Estimated by a model fitted to DFT

compound  symmetry  case  method  remark  result
monoclinic ZrO2  P21/c  one C atom in place of a host Zr atom with the Ta-on-Zr substitution as its nearest neighbour  ML-predicted HSE06  shallow levels aren't counted  +4/+3 charge-state transition energy above the VBM 0.23 eV
o-HfO2  Pca21  Fe_Hf substitutional defect in the first coordination shell of substitutional Se on the O site  ML-estimated HSE06  -  binding energy associated with Fe_Hf(-2) + Se_O(0) → Fe_Hf–Se_O(-2) 0.75 eV
α-Al2O3  -  nearest-neighbour configuration of an extra N atom between lattice sites and the Zr-on-Al substitution  ML-predicted HSE06  -  binding energy at E_F = the valence band's top -0.91 eV
silicon  -  extra Cr atom between lattice sites adjacent to S on the Si sublattice  ML-estimated HSE06  -  binding energy for all-neutral constituents 1.4 eV
diamond-cubic Ge  -  Te_Ge substitutional defect and a vacant Ge site side by side  ML-HSE06  -  Fermi-level-dependent binding energy at mid-gap 2.21 eV
hafnon, HfSiO4  -  La replacing a Hf atom next to S substituting for O  ML-HSE06  shallow levels aren't counted  +5/+3 ionization level above the VBM 0.24 eV
2H-WS2  P63/mmc  nearest-neighbor pair of a vacant tungsten site and a fluorine atom occupying a sulfur site  surrogate HSE06  -  energy lowering upon pairing, F_S(0) + v_W(-2) → F_S–v_W(-2) 2.33 eV
α-quartz SiO2  P3221  N_i defect in the first coordination shell of Ga occupying one Si site  ML-predicted HSE06  shallow levels aren't counted  +1/0 thermodynamic level (from VBM) 1.86 eV
zinc-blende CdTe  -  O substituting for Te directly beside a single As atom replacing Te  ML-estimated HSE06  shallow levels aren't counted  ε(+1/-1) − E_V 0.27 eV
4H-SiC  -  single In atom replacing C next to P substituting for Si  estimated HSE06  shallow levels aren't counted  transition level above valence band (+1/0) 1.09 eV
diamond (C)  -  complex of O substituting for C and a Sb atom occupying a C site  estimated HSE06  shallow levels aren't counted  transition level above valence band (0/-1) 3.58 eV
zinc-blende AlAs  -  one Ta atom in place of a host Al atom directly beside an interstitial F atom  ML-HSE06  shallow levels aren't counted  energy of the +1/0 transition above the valence band top 1.3 eV
hexagonal La2O3  -  diffusing Zr interstitials [+2]  ML-estimated HSE06  -  energy barrier for diffusion (excluding formation) 1.54 eV
wurtzite GaN  P63mc  La_Ga-Ga_i complex  ML-predicted HSE06  shallow levels aren't counted  (+1/-1) level measured from the valence band maximum 3.17 eV
quartz-type GeO2  -  In on the Ge site next to Mg on the Ge site  ML-estimated HSE06  shallow levels aren't counted  transition level above valence band (-1/-2) 3.55 eV
boron arsenide  F-43m, cubic  interstitial vanadium diffusion, zinc-blende, charge state +1  surrogate r2SCAN  -  migration barrier 2.38 eV
Hf0.5Zr0.5O2 in hafnia's polar orthorhombic form, with Hf and Zr in alternate (001) planes  -  V_Hf-O_i complex  ML-predicted HSE06  -  energy released by the reaction v_Hf(0) + O_i(0) → v_Hf–O_i(0) 2.2 eV
In2O3  Ia-3  0 state of Mo(In) diffusing via V(In), bixbyite  surrogate HSE06  -  migration energy 3.2 eV
bulk hexagonal BN  -  B_N-F_N pair  ML-predicted HSE06  -  pair binding energy for a Fermi level at the conduction band's bottom 0.9 eV
rhombohedral LaAlO3  R-3c  Ti in place of one Al atom beside Be in place of one La atom  ML-estimated HSE06  shallow levels aren't counted  ε(+2/+1) − E_V 0.43 eV
CaF2  Fm-3m  interstitial Mn immediately neighbouring a vacancy left by a missing Ca atom  ML-estimated HSE06  shallow levels aren't counted  thermodynamic -2/-3 level above the valence band 9.33 eV
crystalline InGaZnO4, with Ga and Zn ordered in rows  -  complex of B substituting for In and substitutional In on the O sublattice  ML-predicted HSE06  -  charge-conserving binding energy for B_In(0) + In_O(-1) → B_In–In_O(-1) 1.74 eV
wurtzite AlN  P63mc  extra, interstitial iron atom beside substitutional germanium on the aluminum sublattice  ML-HSE06  shallow levels aren't counted  transition level above valence band (+1/-1) 4.42 eV
orthorhombic Si2N2O  -  F atom occupying an O site beside Ag replacing a Si atom  surrogate HSE06  -  pair binding energy at total charge 0 2.33 eV